Estimates from a network trained on simulations for known or invented materials (not first-principles results):

ordered Sr₀.₅Ca₀.₅Te (R-3m, #166) / ML-HSE06 hybrid DFT / refr. index 2.36
Al3 As4 C3 Lu3 O9 (P6₃mc, #186) / ML-r2SCAN, of the electrons alone, at long wavelengths / refr. index 2.16
Ba1 Gd2 O5 Pt1 (P4/mbm, #127) / ML-HSE06 hybrid DFT / refr. index 2.21
Ac1 Cr1 O3 (Pnma, #62) / ML-r2SCAN+U and HSE06 / refr. index 2.17
As2 Ba1 O6 (P2₁2₁2₁, #19) / ML-r2SCAN meta-GGA / refr. index 1.80
RhSF (P3m1) / ML-r2SCAN and r2SCAN+rVV10 / refr. index 2.94
Ba1 Mg1 S4 Sr2 (Cmcm, #63) / ML-HSE06 hybrid DFT / refr. index 2.05
BiGaO3 (C2/c) / ML-HSE06 hybrid DFT / refr. index 2.22
Al2 N4 Sr1 Zr1 (P3₁21, #152) / ML-r2SCAN, of the electrons alone, at long wavelengths / refr. index 2.32
F1 Pr1 Se1 (P-6m2, #187) / ML-HSE06 hybrid DFT / refr. index 2.40
F2 O4 V3 (Pmn2₁, #31) / ML-PBEsol+U / refr. index 3.07
F4 Na1 O3 S1 V1 (P2₁/m, #11) / ML-HSE06 hybrid DFT / refr. index 1.501
C₁₆H₁₅N₃O₂S (P-1, #2) / ML-r2SCAN, of the electrons alone, at long wavelengths / refr. index 1.78
Sr5Zn3O12F (P63/m) / ML-r2SCAN+U and HSE06 / refr. index 1.74
Na2Ba4(O2)5 (C2/m) / ML-HSE06 hybrid DFT / refr. index 1.73
phosphoryl nitride (PON) (Pnma, #62) / ML-r2SCAN meta-GGA / refr. index 1.79
Cd1 Cs2 Ge2 O6 (R-3m, #166) / ML-r2SCAN, of the electrons alone, at long wavelengths / refr. index 1.80
Br9 Cs3 Fe2 (P-3m1, #164) / ML-HSE06 hybrid DFT / refr. index 1.96
Li8Sc2Cd3Po3Te4S12 (P3m1) / ML-r2SCAN meta-GGA / refr. index 2.69
Fe1 Nd1 O5 Ra2 (P2₁, #4) / ML-HSE06 hybrid DFT / refr. index 1.98
Hf1 N1 O6 Y1 (P2₁2₁2₁, #19) / ML-HSE06, of the electrons alone, at long wavelengths / refr. index 1.84
Na1 O7 P3 (C2, #5) / ML-HSE06, on the structure from r2SCAN+U, of the electrons alone, at long wavelengths / refr. index 1.554
BaGd2Si3O10 (P21/m) / ML-r2SCAN and HSE06 / refr. index 1.74
Ba2 N3 Ta1 (C2/c, #15) / ML-r2SCAN meta-GGA / refr. index 2.37